Properties predicted by machine learning for possibly hypothetical materials

## Ba$_3$MgS$_6$Th (space group R$\bar{3}$c)
ML-r²SCAN+rVV10 results
estimated minimum direct energy gap: 2.96 eV

## Cl$_3$La$_3$Se$_6$U (space group C2/c)
ML-DFT-HSE06 results
estimated minimum direct energy gap: 1.64 eV

## Br$_6$CsSb (space group C2/m)
ML-r²SCAN+rVV10 results
estimated minimum direct energy gap: 1.00 eV

## AgAlF$_4$Gd$_2$Li$_2$O$_8$Si$_2$ (space group Ibca)
ML-DFT-HSE06 results
estimated minimum direct energy gap: 4.85 eV

## GaAl2Sb3 (space group Cm)
ML-r²SCAN+rVV10 results
estimated minimum direct energy gap: 1.20 eV

## C$_{14}$H$_{20}$N$_2$NaO$_2$V (space group Cc)
ML-DFT-HSE06 results
estimated minimum direct energy gap: 3.98 eV

## SO (space group P212121)
ML-r²SCAN+rVV10 results
estimated minimum direct energy gap: 2.20 eV

## AgAs$_2$O$_8$Ta (space group P$\bar{3}$m1)
ML-DFT-r2SCAN results
estimated minimum direct energy gap: 3.34 eV

## Ba$_2$F$_{26}$Mg$_3$Mn$_2$Ti$_3$ (space group P2$_1$/c)
ML-DFT-HSE06 results
estimated minimum direct energy gap: 3.97 eV

## S$_3$Se$_2$Sn$_3$Sr$_2$ (space group P4/nmm)
ML-DFT-HSE06 results
estimated minimum direct energy gap: 0.62 eV

## Cs$_2$N$_{12}$Sr (space group Pca2$_1$)
ML-DFT-r2SCAN results
estimated minimum direct energy gap: 4.56 eV

## Rb2NpO2I4 (space group C2/m)
ML-r²SCAN+rVV10 results
estimated minimum direct energy gap: 1.04 eV

## Mg4AlSbTe4 (space group I-4)
ML-DFT-r2SCAN results
estimated minimum direct energy gap: 2.52 eV

## Ca$_2$IrO$_6$Sn (space group P2$_1$/c)
ML-DFT-r2SCAN results
estimated minimum direct energy gap: 0.35 eV

## CoF$_2$Se$_2$Sn$_2$ (space group P$\bar{4}$m2)
ML-DFT-HSE06 results
estimated minimum direct energy gap: 1.64 eV

## As$_2$Bi$_2$CsS$_4$Si (space group R3m)
ML-DFT-HSE06 results
estimated minimum direct energy gap: 1.07 eV